# Approximate values from a learned model for possibly hypothetical materials (not first-principles results)

Calculations on the Na2PbSiSe4(110) surface [Fmm2] (from the bulk band edges) with ML-r²SCAN+rVV10 yield an ionization potential of 4.8 eV.

With ML-r²SCAN+U+rVV10, we obtain for Sr2La3ScF3 [Pbca] a bulk modulus of 42 GPa.

Calculations on amorphous Ni59N21P20 with ML-r2SCAN (remark: a learned potential made the glass) yield a density of 6.5 g/cm³.

Calculations on Y20.8Al13.2W3.8O62.3 glass with ML-r²SCAN+rVV10 (remark: a learned potential made the glass) yield a Young's modulus of 112 GPa.

Calculations on intermetallic AgAl2 [I4/mmm] with ML-r2SCAN yield a shear modulus of 40 GPa.

Calculations on the intermetallic Mg3In11(111) surface [I-42m] with ML-r2SCAN yield a surface energy of 0.4 J/m2.

With ML-r²SCANh, we obtain for ordered Na2Se0.5S0.5 [P4/mmm] a static dielectric constant of 6.3.

With ML-DD-RSH-CAM, we obtain for Ge vacancy in Cs2MgGe [Cmcm] (remark: further charges may be stable) a transition level above valence band (+1/0) of 0.8 eV.